A fitted model's guesses for known or invented materials (not first-principles results):

We ran ML-r²SCAN+U on Ni2Ta4MgBaO15 (P1) (at a temperature of 300 K) and found that its four phonon percent of heat carrying phonons scattering is 5.27.